Ta-V-Pt compound Ta<sub>5</sub>VPt<sub>2</sub> (space group P-4m2, No. 115) by ML-r2SCAN meta-GGA → estimated E<sub>gap</sub> 0.00 eV
La<sub>3</sub>In<sub>5</sub>Bi<sub>2</sub>P<sub>10</sub>Rh<sub>5</sub> (space group P3<sub>2</sub>21, No. 154) by ML-r2SCAN meta-GGA → estimated E<sub>gap</sub> 0.00 eV
Sc-Hf-Pd-Cu compound ScHfPdCu (space group F-43m, No. 216) by ML-r2SCAN meta-GGA → estimated E<sub>gap</sub> 0.00 eV
Dy-Ga-Sn compound Dy<sub>6</sub>Ga<sub>3</sub>Sn<sub>7</sub> (space group P-6, No. 174) by ML-r2SCAN meta-GGA (remark: 4f levels left out) → estimated E<sub>gap</sub> 0.00 eV